Learned estimates of DFT results (not first-principles results)

[ML-r2SCAN with HSE06's shift] glassy S-B-Ga (15 at.% B and 10 at.% Ga, balance S) (remark: a learned potential made the glass; this method failed a lab check): predicted Tauc gap = 2.4 eV
[ML-r2SCAN] amorphous SiO₂/HfO₂ with a mixed-oxide dipole layer (50% Nb, 50% La, 3.6×10¹⁴ cations/cm²) (remark: a learned potential made the glass; this method failed a lab check; the HfO2 is largely crystalline): threshold shift = -0.37 V
[ML-r2SCAN] Cu₂C [Pnnm] (remark: without LO-TO splitting): highest zone-center phonon = 1032 cm-1
[ML-r2SCAN] La₂Co₅Ni₅ [F4̄3m]: plasma frequency = 2.6 eV
[ML-r2SCAN] (001) Rb₂TiO₄ surface [Pnma], from the bulk band edges: ionization potential = 4.4 eV
[ML-r2SCAN] UMn6N6 [Immm], (011) surface: work function = 3.7 eV
[ML-HSE06] glassy (La₀.₄₅Sc₀.₃₃Y₀.₂₂)₂O₃ (remark: a learned potential made the glass): predicted gap with tail states = 4.9 eV
[ML-r2SCAN] Ba₂Cu₃O₅ [Cmmm] (remark: without LO-TO splitting): highest zone-center phonon = 562 cm-1
[ML-r2SCAN+rVV10] amorphous As21Zr26Te31S22 (remark: a learned potential made the glass): Young's modulus = 33 GPa
[ML-r2SCAN] YAu2 [P-3m1], (01-12) surface: surface energy = 1.0 J/m2
[an ML model of a dielectric-dependent hybrid+SOC] β-Al₀.₇₅Ga₁.₂₅O₃/β-Al₁.₅Ga₀.₅O₃, strained to β-Ga₂O₃ (010) (remark: this method failed a lab check): hole barrier from the first layer into the second = 0.2 eV
[ML-r2SCAN] Er₃Si₅/N-terminated diamond(110) stack: interface energy = 4.5 J/m²
[ML-r2SCAN] Zn3Hf on amorphous ZrO2 (remark: a learned potential made the glass; this method failed a lab check): effective work function = 3.8 eV
[ML-r2SCAN] Hf₃Rh₅/4H-SiC(0001) stack: interface energy = 1.6 J/m²
[ML-r2SCAN] Y₂₁Al₂Te₁₆ [P6/mmm]: shear modulus = 38 GPa
[ML-r2SCAN+rVV10] SrCdSeS [P2/m]: hole mass = 0.8 m_e